Surrogate-model predictions

[ML-estimated r²SCAN+rVV10] orthorhombic Cu3Sn (001) on top of trigonal Ti2O (01-11): work of separation = 2.52 J/m²